1. Dy2O3 (110) [Ia-3] covered by TiAl3 (001) [I4/mmm]: ML-r2SCAN+rVV10 with HSE06 band edges (remark: this method failed a lab check; 4f levels left out) n-type Schottky barrier height 1.26 eV